crystal & space group & case & functional & remark & formation energy at the VBM for charge state -1 [eV] \\
\hline
CdGa$_4$P$_4$Se & R3m & $\mathrm{C_{P}}$, growth conditions most conducive to defect formation & ML-r2SCAN with HSE06 band edges & further charges may be stable & 2.27 \\